Estimates, from a fitted model

For each compound: ML-estimated specific resistance [μΩ·cm]; ML-estimated modulus of compression [GPa]; ML-estimated formation enthalpy [eV per atom]
NbTe5: 57, 34.8, -0.28
B3CsV3: 86, 91, -0.43
Ti0.76Hf0.24C: 34.6, 238, -1.0
Ta0.93Mo0.07: 23.7, 203, -0.02
LiNi (space group P2_1, no. 4): 8.6, 74, -0.06
PrAl0.73Si1.27: 58, 82, -0.72
Lu2Si4Ti3 (space group P2_1/c, no. 14): 87, 124, -0.8
CMgZr2: 46.9, 100, -0.58